Output of a DFT surrogate for real and hypothetical materials (not first-principles results):

Calculations on Ba2Zn2Al3 (space group C2/m) with ML-r2SCAN yield an imaginary part of the interband dielectric function at 1 eV of 24.2.
Calculations on AlIr2La3Mg3 (space group P-62m) with ML-r2SCAN yield an imaginary part of the interband dielectric function at 1 eV of 37.9.
With ML-r2SCAN, we obtain for BiP2S4Tl2Y6 (space group C2/m) an imaginary part of the interband dielectric function at 1 eV of 10.5.
With ML-r2SCAN, we obtain for RhPtAgIn (space group F-43m) an imaginary part of the interband dielectric function at 1 eV of 27.8.
Calculations on Ba2GaIn4Pd3 (space group P-4m2) with ML-r2SCAN yield an imaginary part of the interband dielectric function at 1 eV of 34.3.
With ML-r2SCAN, we obtain for Ni3S3Zr (space group R-3) an imaginary part of the interband dielectric function at 1 eV of 22.6.
Calculations on Ba5Cu4Zn (space group P4/mmm) with ML-r2SCAN yield an imaginary part of the interband dielectric function at 1 eV of 9.4.
Calculations on NiPdRuV (space group Pmmm) with ML-r2SCAN yield an imaginary part of the interband dielectric function at 1 eV of 58.
Calculations on InTi6Zn5 (space group P4/mmm) with ML-r2SCAN yield an imaginary part of the interband dielectric function at 1 eV of 26.7.
With ML-r2SCAN, we obtain for Ba2Mg4SiGe3 (space group P-4m2) an imaginary part of the interband dielectric function at 1 eV of 7.5.
Calculations on Au2Ca2Zn (space group I4/mmm) with ML-r2SCAN yield an imaginary part of the interband dielectric function at 1 eV of 27.1.
Calculations on Ba2Sn4Zr3Sc (space group Imm2) with ML-r2SCAN yield an imaginary part of the interband dielectric function at 1 eV of 18.3.
Calculations on SrZn2 (space group I4_1/amd) with ML-r2SCAN yield an imaginary part of the interband dielectric function at 1 eV of 33.9.
With ML-r2SCAN, we obtain for HfZr2TiN4 (space group P2/m) an imaginary part of the interband dielectric function at 1 eV of 9.3.
Calculations on Al27CuMn2Sc6 (space group P4/mmm) with ML-r2SCAN yield an imaginary part of the interband dielectric function at 1 eV of 47.3.
With ML-r2SCAN, we obtain for ScLaNiCu (space group F-43m) an imaginary part of the interband dielectric function at 1 eV of 18.3.